Estimates, from a fitted model

Columns: ML-estimated energy gap [eV]; ML-estimated formation energy [eV/atom]
LiMg2InS4: 3.89 -1.38
Ia-3 TbYbO3: 4.36 -3.84
Cmce As0.16P0.84: 0.18 -0.03
I2PRb5Se3: 2.57 -1.20
Cs2RbBr2I: 6.11 -1.98
Ti1.007Te0.1S1.9: 0.42 -1.41
HHg: 2.42 0.18
Bi0.9Sb0.1Br3: 2.52 -0.70